- GaMg7In2Sn2 (I4/mmm, No. 139): ML-DFT-r2SCAN plasma frequency 5.2 eV
- Nd9Lu3Ga9Ni8P3 (Cmcm): ML-DFT-r2SCAN plasma frequency 2.0 eV